Estimates from a network trained on simulations for real and hypothetical materials (not simulated directly)

With ML-r2SCAN+rVV10, we obtain for the Sb(0001)/single-layer Bi2Se3 contact a unrelaxed work of separation of 0.29 J/m².
Calculations on the Y(0001)/single-layer GaS contact with ML-r2SCAN+rVV10 yield a unrelaxed work of separation of 5.50 J/m².
With ML-r2SCAN+rVV10, we obtain for monolayer TiS3 on Pb(111) a unrelaxed work of separation of 0.50 J/m².
With ML-r2SCAN+rVV10, we obtain for the TiSe2/single-layer PtS2 contact a unrelaxed work of separation of 0.29 J/m².
With ML-r2SCAN+rVV10, we obtain for the Cd(10-10)/single-layer MoSSe (Se side down) contact a unrelaxed work of separation of 0.43 J/m².
With ML-r2SCAN+rVV10, we obtain for monolayer ZrS2 on In(001) a unrelaxed work of separation of 0.53 J/m².
With ML-r2SCAN+rVV10, we obtain for the Re(0001)/single-layer antimonene contact a unrelaxed work of separation of 1.57 J/m².
Calculations on the Zn(0001)/single-layer InSe contact with ML-r2SCAN+rVV10 yield a unrelaxed work of separation of 0.35 J/m².
With ML-r2SCAN+rVV10, we obtain for the Ti2CCl2/single-layer WS2 contact a unrelaxed work of separation of 0.30 J/m².
Calculations on the TaSe2/single-layer ZrSe2 contact with ML-r2SCAN+rVV10 yield a unrelaxed work of separation of 0.26 J/m².
With ML-r2SCAN+rVV10, we obtain for the ZrC(100)/single-layer PdSe2 contact a unrelaxed work of separation of 1.30 J/m².
With ML-r2SCAN+rVV10, we obtain for the Rh(110)/single-layer SnS contact a unrelaxed work of separation of 3.75 J/m².